However they are worded, all statements below give machine-learned estimates of the named method's results, not calculations or measurements. Some random noise has been added.

The predicted association energy (positive = bound) for neutral pair from neutral constituents for the (Br_Si–Te_Si) defect complex in Si, using surrogate DFT-HSE06, is 2.3 eV.
Method: surrogate DFT-HSE06; property: pair binding energy for neutral defects (positive = bound); structure: Bi_{Ge}-Ta_{Ge} in zinc-blende SiGe (chemically ordered alloy); value: about 0.6 eV.
Here the binding energy Eb (isolated defects minus complex) for neutral defects for a defect pair of interstitial Mo and a substitutional Ba atom (Mo(i)–Ba(Ge)) in α-Ge is given by surrogate DFT-HSE06 as about 2.3 eV.
Next is the (Hf(i)–Br(Ge)) defect complex in Ge, where surrogate DFT-HSE06 puts the binding energy (positive if they attract) (between neutral defects) at about 2.6 eV.
With the surrogate DFT-HSE06 functional, the trap binding energy (last interstitial only, all species neutral, positive if trapped) for diamond-cubic Ge (Fd-3m) containing an interstitial Nb atom attached to a complex of one vacancy and one Mg on adjoining lattice sites works out to 1.97 eV.
Estimated vacancy-dopant cluster binding energy (amount by which the neutral cluster lies below all its isolated neutral parts) for a monovacancy with two Si and one C substituted in its first shell in diamond-cubic Ge (Fd-3m) (surrogate DFT-HSE06): -0.3 eV.
For the total cluster binding energy for a single BiC2V defect in diamond cubic Si (Fd-3m) (remark: all defects neutral), the surrogate DFT-HSE06 value is about 3.3 eV.
As for a complex of a substitutional Bi atom and a Zr interstitial defect in Ge, the pairing energy (neutral pair from neutral constituents, energy cost of separating the pair) with surrogate DFT-HSE06 comes out at about 0.5 eV.
Surrogate DFT-HSE06 | the O-W pair (OSi–WSi) in diamond cubic Si | binding energy (positive if they attract) (between neutral defects) | 2.5 eV
For a system consisting of a complex of Al in an interstitial position and substitutional Br in Ge, the surrogate DFT-HSE06 binding energy (positive if they attract) (between neutral defects) is about 3.0 eV.
The table lists the surrogate DFT-HSE06 pair binding energy for neutral pair from neutral constituents (> 0 is attractive) for Zn on Si's site next to interstitial Mn in zinc-blende SiGe (F-43m, an ordered alloy) as 1.75 eV.
The predicted association energy (energy cost of separating the pair) for neutral pair from neutral constituents for a defect pair of an Y-on-Si substitution and Sc in an interstitial position in zinc-blende SiGe (ordered mixed crystal), using surrogate DFT-HSE06, is 2.4 eV.
Question: For the complex formed by a La dopant on a Si site and interstitial Au (La_Si–Auᵢ) in zincblende SiGe (F4̄3m, No. 216, long-range-ordered alloy), what is the pairing energy for neutral defects (> 0 is attractive) in surrogate DFT-HSE06? Answer: 1.8 eV.
If surrogate DFT-HSE06 is used for a single Hf interstitial trapped by a vacancy decorated with four Ga on adjacent substitutional sites in Si, the resulting interstitial binding energy (relative to the existing neutral cluster and a distant neutral interstitial, positive if bound) is 2.0 eV.
The table lists the surrogate DFT-HSE06 binding energy (positive if they attract) (between neutral defects) for a complex of Li at a substitutional site and the Co interstitial (Li_{Si}–Co_{i}) in Si-I as about 2.7 eV.
